Estimated by a model fitted to DFT

We ran ML-r2SCAN+rVV10 on P63/mmc Sm(0001) on P63/mmc Zr2InN(0001) and found that its ideal work of separation (W<sub>sep</sub>) is 2.8 J/m^2.

When Pm-3m ScAl3(100) on Fm-3m LiH(100) is calculated with ML-r2SCAN+rVV10 (remark: this method failed a lab check: work of separation), the ideal work of separation (W<sub>sep</sub>) is 0.6 J/m^2.

We ran ML-r2SCAN+rVV10 on R-3m B6P(0001) on P63mc AlN(10-10) and found that its ideal work of separation (W<sub>sep</sub>) is 3.6 J/m^2.

We ran ML-r2SCAN+rVV10 on I-42d AgAlTe2(110) on Fm-3m PbSe(110) and found that its ideal work of separation (W<sub>sep</sub>) is 0.8 J/m^2.

When P63mc BeO(10-10) on R-3m KErS2(10-14) is calculated with ML-r2SCAN+rVV10, the ideal work of separation (W<sub>sep</sub>) is 0.8 J/m^2.

We ran ML-r2SCAN+rVV10 on P6/mmm FeSn(0001) on P63/mmc Ti(0001) and found that its ideal work of separation (W<sub>sep</sub>) is 4.3 J/m^2.

We ran ML-r2SCAN+rVV10 on P-3m1 Ag2F(01-11) on P6/mmm MgB2(10-11) and found that its ideal work of separation (W<sub>sep</sub>) is 2.3 J/m^2.

When I4/mcm TlInSe2(110) on F-43m YNiSb(110) is calculated with ML-r2SCAN+rVV10, the ideal work of separation (W<sub>sep</sub>) is 1.4 J/m^2.